kesterite-type SnMgCu₂Se₄, v_Cu defect by ML-HSE06 hybrid DFT (remark: further charges may be stable) => ε(0/−) − Ev 0.06 eV
monoclinic Zn₃TeS₂ in Cc, Sb_Te defect by ML-HSE06 hybrid DFT (remark: further charges may be stable) => ε(0/−) − Ev 0.75 eV
CsY(SeO3)2 in Pa-3, O vacancy by ML-r2SCAN with HSE06 band edges (remark: further charges may be stable) => ε(0/−) − Ev 4.52 eV
monoclinic Ga₂CaO₄ in P2₁/c, Ir_Ga defect by ML-HSE06 hybrid DFT (remark: further charges may be stable) => ε(0/−) − Ev 4.12 eV
monoclinic Mn₅PbNaO₉ in P2₁/c, N_O defect by ML-r2SCAN with HSE06 band edges (remark: further charges may be stable) => ε(0/−) − Ev 0.78 eV
rhombohedral WS₂ in R3m, Ta_W defect by ML-DD-RSH-CAM (remark: further charges may be stable) => ε(0/−) − Ev 0.08 eV
trigonal Bi₂Mg₂Sr in P3̄m1, C_Bi defect by ML-HSE06 hybrid DFT (remark: further charges may be stable) => ε(0/−) − Ev 0.01 eV
SrSnO3 in Pnma, Li on Sr's site by ML-r2SCAN with HSE06 band edges (remark: further charges may be stable) => ε(0/−) − Ev 0.89 eV
monoclinic NbAlO₄ in C2/m, Co_Nb defect by ML-HSE06 hybrid DFT (remark: further charges may be stable) => ε(0/−) − Ev 1.40 eV
monoclinic ordered AgGaTe₀.₅Se₁.₅ in C2, Fe_Ga defect by ML-HSE06 hybrid DFT (remark: further charges may be stable) => ε(0/−) − Ev 0.54 eV
rhombohedral Zr₇Sr₂O₁₆ in R3̄, Oᵢ defect by ML-r2SCAN with HSE06 band edges (remark: further charges may be stable) => ε(0/−) − Ev 2.07 eV
orthorhombic Mo₃Al₂O₁₂, Hᵢ defect by ML-HSE06 hybrid DFT (remark: further charges may be stable) => ε(0/−) − Ev 5.09 eV
monoclinic Y₂Ag₂Te₃O in C2, Mg_Y defect by ML-HSE06 hybrid DFT (remark: further charges may be stable) => ε(0/−) − Ev 0.01 eV
TmPtSb in F-43m, Sn on Sb's site by ML-HSE06 hybrid DFT (remark: further charges may be stable; 4f levels left out) => ε(0/−) − Ev 0.01 eV
TlTeCl in Pnnm, Cl vacancy by ML-HSE06 hybrid DFT (remark: further charges may be stable) => ε(0/−) − Ev 1.26 eV
orthorhombic Ag₂GeO₃ in P2₁2₁2₁, Se_O defect by ML-DD-RSH-CAM (remark: further charges may be stable) => ε(0/−) − Ev 2.37 eV